Properties predicted by machine learning for real and hypothetical materials (not first-principles results)

| compound | symmetry | system | functional | remark | result |
|---|---|---|---|---|---|
| amorphous HfGeOx (Hf:Ge = 94:6) | - | - | ML-DFT (r2SCAN) | a learned potential made the glass | static k value 18.4 |
| SrCu2(ZnO3)2Cl2 | P21 | - | ML-DFT (r2SCAN) | - | estimated band-gap energy 0.43 eV |
| monolayer MoSSe (Se side down) in contact with Nb2CS2 | - | - | ML-r²SCAN+rVV10 | - | unrelaxed work of separation W_sep 0.36 J/m2 |
| YCu2 | I4/mmm | neutral Cu vacancy, Cu-rich | ML-DFT (r2SCAN) | - | formation enthalpy 0.49 eV |
| CaSb2O6 | P-31m | neutral O vacancy, O-rich | ML-hybrid DFT (HSE06) | - | formation enthalpy 3.97 eV |
| InGaAs2(100) [zincblende (110)] deposited on AlInP2(100) [zincblende (110)] | - | - | ML-r²SCAN+rVV10 with HSE06 band edges | - | VBM of InGaAs2 relative to AlInP2 0.74 eV |
| Zr(10-11)/XeF2(110) | - | - | ML-r²SCAN+rVV10 | this method failed a lab check | work of interfacial separation 6.04 J/m2 |
| AlGaAs2(110)/RuGa interface | - | - | ML-r²SCAN with HSE06 band edges | this method failed a lab check | Schottky barrier Φn 0.96 eV |
| Fm-3m Al(100) on Pbcn Rh2O3(100) | - | - | ML-r²SCAN+rVV10 with HSE06 band edges | this method failed a lab check | Schottky barrier Φn 0.90 eV |
| PdCu3(110)/hexagonal MoS2(0001) | - | - | ML-r²SCAN+rVV10 | this method failed a lab check | work of interfacial separation 1.26 J/m2 |
| Ba6Mg7F26 | C2/m | - | ML-hybrid DFT (HSE06) | - | high-frequency dielectric constant ε∞ 2.19 |
| Tl4Be2TaAsO13 | P2_1 | (001) face | ML-DFT (r2SCAN) | - | ionization potential (IP) 7.12 eV |
| La4As2Se3 | Immm | (103) face | ML-DFT (r2SCAN) | - | ionization potential (IP) 4.35 eV |
| CsLaMnTe3 | Cmcm | - | ML-hybrid DFT (HSE06) | - | estimated band-gap energy 2.42 eV |
| monolayer WSe2 on RuO2(110) | - | - | ML-r²SCAN+rVV10 with HSE06 band edges | this method failed a lab check | Schottky barrier Φn 1.63 eV |
| AlGaSb2(110)/Sn interface | - | - | ML-DFT (r2SCAN) | - | interfacial energy γ 0.35 J/m2 |
| NaTaW3O12 | C2/c | (101) face | ML-RPBE | - | RPBE adsorption energy of H -0.15 eV |
| Al2CrNiB2 | Immm | - | ML-DFT (r2SCAN) | - | room-temperature resistivity 26.9 μΩ·cm |
| Pd4Ag5 | I4/mmm | - | ML-DFT (r2SCAN) | - | K0 137 GPa |
| CuAs2 | P2_1/c | arsenic vacancy (VAs) | ML-r²SCAN with HSE06 band edges | further charges may be stable | (0/-1) level relative to the valence band maximum 0.37 eV |
| KPO2F2 | Cm | - | ML-DFT (r2SCAN) | - | mh* 9.9 m_e |
| MoSi2(001) on Ba3P14(011) | - | - | ML-r²SCAN+rVV10 with HSE06 band edges | this method failed a lab check | Schottky barrier Φn 0.96 eV |
| amorphous Ta74Hf19Al7 oxide | - | - | ML-r²SCAN+rVV10 | a learned potential made the glass | Young's modulus 100 GPa |
| C8H19NO8 | P-1 | - | ML-DFT (r2SCAN) | - | K0 18.9 GPa |
| K(110) on MoO2(100) (tugarinovite structure) | - | - | ML-r²SCAN+rVV10 | this method failed a lab check | work of separation (WoS) 1.16 J/m2 |
| InN | Fm-3m | indium antisite on the nitrogen site (InN) | ML-hybrid DFT (HSE06) | further charges may be stable | (+1/0) level relative to the valence band maximum 0.94 eV |
| a-Se38Si30Ge16Sb16 | - | - | ML-r²SCAN with HSE06's shift | a learned potential made the glass; this method failed a lab check | estimated Tauc band gap 0.99 eV |
| SiO(SO3) | P2_1/c | - | ML-hybrid DFT (HSE06) | - | high-frequency dielectric constant ε∞ 2.42 |
| ordered Mg0.25Cd0.75CO3 | Cc | - | ML-DFT (r2SCAN) | - | static dielectric constant κ 8.7 |
| β-Al1.25In0.25Ga0.5O3–β-AlInxGa1−xO3 (x = 0.25) heterointerface, (−201) orientation, at the in-plane lattice constant of β-Al0.75Ga1.25O3 | - | - | an ML model of a dielectric-dependent hybrid + spin-orbit coupling | this method failed a lab check | VBM of β-Al1.25In0.25Ga0.5O3 relative to β-AlIn0.25Ga0.75O3 -0.07 eV |
| amorphous Si75Ge16N9 oxide | - | - | ML-r²SCAN with HSE06's shift | a learned potential made the glass; this method failed a lab check | estimated Tauc band gap 5.93 eV |
| CuHf4S8 | F-43m | neutral hafnium vacancy (VHf), μ_Hf at the Hf-rich limit | ML-DFT (r2SCAN) | - | formation enthalpy 3.87 eV |